Surrogate-model predictions

1. beta-Ga2O3 (C2/m), extra Cu atom between lattice sites immediately neighbouring In substituting for Ga: ML-estimated HSE06 binding energy (positive if they attract) (Fermi level at mid-gap) 0.04 eV